Formula  Theory  Remark  Result
GaSb/Mg0.6875Cd0.3125Se heterojunction, coherently strained to (001)-oriented InAs  ML-HSE06 + spin-orbit coupling  this method failed a lab check  conduction band offset Ec(Cd0.3125Mg0.6875Se) − Ec(GaSb) -0.1 eV
Ga0.5Al0.5As/Zn0.875Cd0.125S0.625Te0.375 heterojunction, coherently strained to (001)-oriented GaAs  ML-HSE06 + spin-orbit coupling  this method failed a lab check  conduction band offset Ec(Zn0.875Cd0.125S0.625Te0.375) − Ec(Al0.5Ga0.5As) -0.3 eV
GaN/In0.375Al0.1875Ga0.4375N heterojunction, coherently strained to (0001)-oriented GaN  ML-HSE06 + spin-orbit coupling  this method failed a lab check  conduction band offset Ec(In0.375Al0.1875Ga0.4375N) − Ec(GaN) -0.7 eV
GaSb/In0.1875Al0.8125As0.5Sb0.5 heterojunction, coherently strained to (001)-oriented InAs  ML-HSE06 + spin-orbit coupling  this method failed a lab check  conduction band offset Ec(In0.1875Al0.8125As0.5Sb0.5) − Ec(GaSb) 0.2 eV